Neural-network predictions for possibly hypothetical materials (not calculations):

tetragonal Ba<sub>19</sub>CaCd<sub>4</sub>In<sub>3</sub>Bi<sub>6</sub> [P-4m2] was studied in ML-DFT-r2SCAN, where its universal anisotropy factor A<sub>U</sub> equals 0.24.
Within ML-DFT-r2SCAN, tetragonal Yb<sub>2</sub>Be<sub>2</sub>WS<sub>7</sub> [P-42<sub>1</sub>m] is found to have a universal anisotropy factor A<sub>U</sub> of 0.23.